Estimates for ideal, clean interfaces

At the ML-r²SCAN+rVV10 level, WC (10-10) grown on RbHoSe2 (11-20) (remark: this method failed a lab check: work of separation) shows a work of separation of 1.06 J/m².
At the ML-r²SCAN+rVV10 level, Fm-3m Th(111) on Pm-3n Nb3Ge(111) shows a work of separation of 3.03 J/m².
According to ML-r²SCAN+rVV10, La (111)/anti-anatase-type Mo2N (101) (remark: this method has passed no lab check, and failed one on pairs that react) has a work of separation of 3.45 J/m².
At the ML-r²SCAN+rVV10 level, Pm-3m Ni3Ge(111) on Fd-3m LiZn(111) shows a work of separation of 2.16 J/m².
According to ML-r²SCAN+rVV10, LuNbO4 (22-1) grown on BiOF (001) has a work of separation of 1.11 J/m².
At the ML-r²SCAN+rVV10 level, V (110) grown on BaMg2Bi2 (10-11) (remark: this method failed a lab check: work of separation) shows a work of separation of 1.61 J/m².
According to ML-r²SCAN+rVV10, YGe3 (021) grown on Sr (10-10) has a work of separation of 1.85 J/m².
According to ML-r²SCAN+rVV10, ZrB2 (10-11) grown on HgPo (100) has a work of separation of 1.93 J/m².
At the ML-r²SCAN+rVV10 level, Fm-3m Al(111) on Pm-3m MgPd(100) shows a work of separation of 3.36 J/m².
According to ML-r²SCAN+rVV10, Cmcm VB(010) on Pm-3m RbCaF3(100) (remark: this method failed a lab check: work of separation) has a work of separation of 0.81 J/m².
At the ML-r²SCAN+rVV10 level, ScB2 (0001) grown on Li2Te (111) (remark: this method failed a lab check: work of separation) shows a work of separation of 0.96 J/m².
At the ML-r²SCAN+rVV10 level, TiN (100) grown on Gd2BiO2 (001) shows a work of separation of 2.05 J/m².
According to ML-r²SCAN+rVV10, P (010) grown on BaAu2O4 (112) has a work of separation of 2.32 J/m².
At the ML-r²SCAN+rVV10 level, MoN (11-20) grown on OsP2 (010) (remark: this method failed a lab check: work of separation) shows a work of separation of 2.98 J/m².
At the ML-r²SCAN+rVV10 level, Hf2Ge (101) grown on LaGa2 (10-12) shows a work of separation of 2.18 J/m².
At the ML-r²SCAN+rVV10 level, HfB2 (0001) grown on SnSe (100) [Pnma] (remark: this method failed a lab check: work of separation) shows a work of separation of 2.45 J/m².